Estimated by a model fitted to DFT

1. cubic NdCd (100)/rhombohedral Zr₃O (101̄1): ML-predicted r2SCAN+rVV10 work of separation 2.69 J/m²